According to an ML model of a dielectric-dependent hybrid with spin–orbit coupling, a KₓAg₁₋ₓNbO₃ (x = 0.5)/CaZrₓGe₁₋ₓO₃ (x = 0.5) heterostructure, coherently strained to (001)-oriented CaTiO₃ (remark: this method failed a lab check) has a hole barrier from the first layer into the second of 1.29 eV. According to an ML model of a dielectric-dependent hybrid with spin–orbit coupling, β-Al0.5In0.25Ga1.25O3/β-AlGaO3 on β-AlIn0.5Ga0.5O3(−201) (remark: this method failed a lab check) has a hole barrier from the first layer into the second of 0.29 eV. At the ML model of a dielectric-dependent hybrid with spin–orbit coupling level, a PbTiO₃/PbHfO₃ heterostructure, coherently strained to (001)-oriented SrTiO₃ (remark: this method failed a lab check) shows a hole barrier from the first layer into the second of 0.27 eV. According to an ML model of a dielectric-dependent hybrid with spin–orbit coupling, a BiScO₃/SrZrₓGe₁₋ₓO₃ (x = 0.75) heterostructure, coherently strained to (001)-oriented SrTiO₃ (remark: this method failed a lab check) has a hole barrier from the first layer into the second of 1.40 eV. According to an ML model of a dielectric-dependent hybrid with spin–orbit coupling, a KTaₓNb₁₋ₓO₃ (x = 0.5)/BiScO₃ heterostructure, coherently strained to (001)-oriented NdScO₃ (remark: this method failed a lab check) has a hole barrier from the first layer into the second of -0.66 eV. At the ML model of a dielectric-dependent hybrid with spin–orbit coupling level, KTaO3/Ba0.5Ca0.5TiO3 on BiAl0.75Sc0.25O3(001) (remark: this method failed a lab check) shows a hole barrier from the first layer into the second of -0.47 eV. At the ML model of a dielectric-dependent hybrid with spin–orbit coupling level, BaTiO3/YAl0.5Lu0.5O3 on BaTi0.5Ge0.5O3(001) (remark: this method failed a lab check) shows a hole barrier from the first layer into the second of 0.07 eV. According to an ML model of a dielectric-dependent hybrid with spin–orbit coupling, a KNbO₃/PbSnO₃ heterostructure, coherently strained to (001)-oriented Ba₀.₅Sr₀.₅Hf₀.₇₅Ti₀.₂₅O₃ (remark: this method failed a lab check) has a hole barrier from the first layer into the second of -0.23 eV. According to an ML model of a dielectric-dependent hybrid with spin–orbit coupling, a La₀.₅Y₀.₅Al₀.₅In₀.₅O₃/PbTiO₃ heterostructure, coherently strained to (001)-oriented BaTi₀.₇₅Ge₀.₂₅O₃ (remark: this method failed a lab check) has a hole barrier from the first layer into the second of -1.34 eV. According to an ML model of a dielectric-dependent hybrid with spin–orbit coupling, β-AlGaO3/β-AlIn0.25Ga0.75O3 on β-Al0.25Ga1.75O3(010) (remark: this method failed a lab check) has a hole barrier from the first layer into the second of 0.08 eV. At the ML model of a dielectric-dependent hybrid with spin–orbit coupling level, a SrSnO₃/Sr₀.₅Pb₀.₅Zr₀.₅Ti₀.₅O₃ heterostructure, coherently strained to (001)-oriented LaInO₃ (remark: this method failed a lab check) shows a hole barrier from the first layer into the second of -1.39 eV. According to an ML model of a dielectric-dependent hybrid with spin–orbit coupling, La0.5Y0.5InO3/KTa0.25Nb0.75O3 on BiYO3(001) (remark: this method failed a lab check) has a hole barrier from the first layer into the second of -0.21 eV. According to an ML model of a dielectric-dependent hybrid with spin–orbit coupling, a PbTiO₃/BaTiO₃ heterostructure, coherently strained to (001)-oriented SrTiO₃ (remark: this method failed a lab check) has a hole barrier from the first layer into the second of 0.89 eV. At the ML model of a dielectric-dependent hybrid with spin–orbit coupling level, a SrSnO₃/La₀.₅Y₀.₅Al₀.₂₅Sc₀.₇₅O₃ heterostructure, coherently strained to (001)-oriented NaTa₀.₇₅Sb₀.₂₅O₃ (remark: this method failed a lab check) shows a hole barrier from the first layer into the second of -0.85 eV. According to an ML model of a dielectric-dependent hybrid with spin–orbit coupling, a BaHfₓTi₁₋ₓO₃ (x = 0.75)/Ba₀.₅Pb₀.₅Hf₀.₂₅Sn₀.₇₅O₃ heterostructure, coherently strained to (001)-oriented KNb₀.₇₅Sb₀.₂₅O₃ (remark: this method failed a lab check) has a hole barrier from the first layer into the second of -0.37 eV. At the ML model of a dielectric-dependent hybrid with spin–orbit coupling level, a β-Al₀.₂₅In₀.₂₅Ga₁.₅O₃/β-Al₁.₂₅In₀.₅Ga₀.₂₅O₃ heterostructure, coherently strained to (010)-oriented β-Al₀.₂₅Ga₁.₇₅O₃ (remark: this method failed a lab check) shows a hole barrier from the first layer into the second of 0.15 eV.